Estimated by a model fitted to DFT

{"formula": "4H-SiC", "case": "complex of Be replacing a C atom and O replacing a C atom", "xc": "ML-estimated HSE06", "neutral complex dissociation energy [eV]": 4.5}
{"formula": "monoclinic HfO2", "case": "complex of substitutional aluminum on the hafnium sublattice and a N_i interstitial", "xc": "ML-estimated HSE06", "E_B (neutral) [eV]": 3.05}
{"formula": "Hf0.5Zr0.5O2 in hafnia's polar orthorhombic form, with Hf and Zr in alternate (001) planes", "case": "Be on Hf's site next to Zn on Zr's site", "xc": "ML-estimated HSE06", "complex binding energy for total charge -2 [eV]": 0.98}
{"formula": "wurtzite GaN", "case": "extra Li atom between lattice sites and Y on the Ga sublattice side by side", "xc": "estimated HSE06", "neutral binding energy [eV]": 0.11}
{"formula": "α-Al2O3", "case": "Be on Al's site next to Cd on Al's site", "xc": "estimated HSE06", "pair binding energy (Be_Al(0) + Cd_Al(-1) → Be_Al–Cd_Al(-1)) [eV]": 0.41}